Estimates, from a fitted model

Each compound, then its ML-estimated melting point [K]
LaSi6: 1300
LaMg3F9: 1300
PbCdSiSe4: 1100
NdMg2Al9 (P63/mmc, no. 194): 1200
Au7Ge2: 850
Re0.09Mo0.91C: 2700
CIO (R3m, no. 160): 440
Pd6Au: 1600
yttrium monofluoride (YF): 1700
Sr2Al2O5: 2000
Ge2Se3: 790
BaN: 1100
Na2NdCl5: 820
Ba3SnSb2S8: 1200
Au3Zn4: 880
Y6CdBr10: 1200